# ML estimates for materials that may not exist (not calculations)

Within ML-r2SCAN+U, CrO₃₂W₇Zn₁₆ [C2] is found to have a formation enthalpy of -1.7 eV atom⁻¹.
CGd₅ [R3̄m] was studied in ML-r2SCAN, where its formation enthalpy equals -0.1 eV atom⁻¹.
Within ML-r2SCAN, CaGe₂Ir₂ [I4/mmm] is found to have a formation enthalpy of -0.7 eV atom⁻¹.
Sc8Nb6VGa2Pd5 [Pmmm] was studied in ML-r2SCAN, where its formation enthalpy equals -0.4 eV atom⁻¹.
CaLaNi2Pb2 [P-3m1] was studied in ML-PBEsol, where its formation enthalpy equals -0.4 eV atom⁻¹.
Within ML-r2SCAN, GeLaSnZn₂ [I4mm] is found to have a formation enthalpy of -0.5 eV atom⁻¹.
Be₆C₇Sc₈Te₂ [R3̄m] was studied in ML-r2SCAN+rVV10, where its formation enthalpy equals -0.7 eV atom⁻¹.
Within ML-r2SCAN+rVV10, Fr3La2NpTe6 [C2/m] is found to have a formation enthalpy of -1.6 eV atom⁻¹.